Estimates from a network trained on simulations for real and hypothetical materials (not simulated directly).

amorphous As$_{20}$Sb$_{11}$Ge$_{11}$Se$_{58}$ was studied in an ML model of a learned potential, where its volumetric mass density equals 4.4 g/cm^3. Within an ML model of a learned potential, amorphous Si74Mg26 oxynitride with 5% N is found to have a volumetric mass density of 2.4 g/cm^3. amorphous 87SiO$_{2}$–9Al$_{2}$O$_{3}$–4Y$_{2}$O$_{3}$ (mol%) was studied in an ML model of a learned potential, where its volumetric mass density equals 2.4 g/cm^3. amorphous S$_{43}$Sb$_{14}$Si$_{10}$Se$_{33}$ was studied in an ML model of a learned potential, where its volumetric mass density equals 3.4 g/cm^3. amorphous Si91Sr9 oxynitride with 19% N was studied in an ML model of a learned potential, where its volumetric mass density equals 2.6 g/cm^3. amorphous 67.5SiO$_{2}$–21.9La$_{2}$O$_{3}$–10.6Al$_{2}$O$_{3}$ (mol%) was studied in an ML model of a learned potential, where its volumetric mass density equals 3.8 g/cm^3. amorphous Ge42As14S44 was studied in an ML model of a learned potential, where its volumetric mass density equals 3.7 g/cm^3. Within an ML model of a learned potential, amorphous As37Si11S52 is found to have a volumetric mass density of 2.7 g/cm^3. amorphous Si$_{34}$Ge$_{21}$Se$_{45}$ was studied in an ML model of a learned potential, where its volumetric mass density equals 3.7 g/cm^3. Within an ML model of a learned potential, amorphous 36.1Sc$_{2}$O$_{3}$–55.8SiO$_{2}$–8.2MgO (mol%) is found to have a volumetric mass density of 3.1 g/cm^3. Within an ML model of a learned potential, amorphous Si79Ta12Sc9 oxynitride with 18% N is found to have a volumetric mass density of 3.2 g/cm^3. amorphous Si41La39Ta12Pt8 oxide was studied in an ML model of a learned potential, where its volumetric mass density equals 5.0 g/cm^3. Within an ML model of a learned potential, amorphous Sb$_{20}$Ge$_{6}$Se$_{64}$S$_{10}$ is found to have a volumetric mass density of 4.6 g/cm^3. amorphous Ge17Sb9Te40Se34 was studied in an ML model of a learned potential, where its volumetric mass density equals 5.0 g/cm^3. amorphous As$_{68}$Se$_{28}$Te$_{4}$ was studied in an ML model of a learned potential, where its volumetric mass density equals 4.5 g/cm^3. amorphous Si$_{0.88}$Mg$_{0.12}$O$_{1.02}$N$_{0.574}$ was studied in an ML model of a learned potential, where its volumetric mass density equals 2.6 g/cm^3. amorphous 66.7SrO–17.9La$_{2}$O$_{3}$–10.3Ta$_{2}$O$_{5}$–5.1GeO$_{2}$ (mol%) was studied in an ML model of a learned potential, where its volumetric mass density equals 5.4 g/cm^3. amorphous Ge$_{34}$Si$_{26}$S$_{24}$Te$_{16}$ was studied in an ML model of a learned potential, where its volumetric mass density equals 3.7 g/cm^3. amorphous 39Al$_{2}$O$_{3}$–41.2SiO$_{2}$–8.1Ta$_{2}$O$_{5}$–11.8TiO$_{2}$ (mol%) was studied in an ML model of a learned potential, where its volumetric mass density equals 3.3 g/cm^3. amorphous Ge$_{50}$Si$_{29}$Se$_{15}$S$_{6}$ was studied in an ML model of a learned potential, where its volumetric mass density equals 4.2 g/cm^3. amorphous 89.5SiO$_{2}$–7.2La$_{2}$O$_{3}$–3.3Ta$_{2}$O$_{5}$ (mol%) was studied in an ML model of a learned potential, where its volumetric mass density equals 3.0 g/cm^3. Within an ML model of a learned potential, amorphous 55.8MgO–21.2Sc$_{2}$O$_{3}$–23SiO$_{2}$ (mol%) is found to have a volumetric mass density of 3.2 g/cm^3. Within an ML model of a learned potential, amorphous Si$_{20}$Te$_{60}$Se$_{20}$ is found to have a volumetric mass density of 4.5 g/cm^3. amorphous Ge$_{0.68}$Ta$_{0.32}$O$_{1.08}$N$_{0.72}$ was studied in an ML model of a learned potential, where its volumetric mass density equals 5.3 g/cm^3. Within an ML model of a learned potential, amorphous Si61Ta39 oxide is found to have a volumetric mass density of 4.0 g/cm^3. amorphous Ge$_{46}$Ga$_{42}$Se$_{12}$ was studied in an ML model of a learned potential, where its volumetric mass density equals 4.8 g/cm^3. amorphous Sb52La36Al12 oxynitride with 36% N was studied in an ML model of a learned potential, where its volumetric mass density equals 5.4 g/cm^3. Within an ML model of a learned potential, amorphous As$_{23}$Ga$_{13}$Te$_{25}$Se$_{39}$ is found to have a volumetric mass density of 4.8 g/cm^3. amorphous 66.7SiO$_{2}$–19.3Ta$_{2}$O$_{5}$–14Y$_{2}$O$_{3}$ (mol%) was studied in an ML model of a learned potential, where its volumetric mass density equals 4.4 g/cm^3. amorphous Si$_{0.65}$Al$_{0.35}$O$_{1.327}$N$_{0.332}$ was studied in an ML model of a learned potential, where its volumetric mass density equals 2.6 g/cm^3. Within an ML model of a learned potential, amorphous 87.6SiO$_{2}$–6.7Al$_{2}$O$_{3}$–5.6La$_{2}$O$_{3}$ (mol%) is found to have a volumetric mass density of 2.7 g/cm^3. amorphous Ge$_{23}$Ga$_{13}$Si$_{15}$S$_{49}$ was studied in an ML model of a learned potential, where its volumetric mass density equals 2.9 g/cm^3.